Surrogate-model predictions (not simulated directly):

crystal, symmetry, system, functional, lattice thermal conductivity κl in the absence of isotopic disorder [W m-1 K-1]
hexagonal MgGd2O4, P6_3/mmc, at 300 K, ML-r2SCAN meta-GGA, 5.6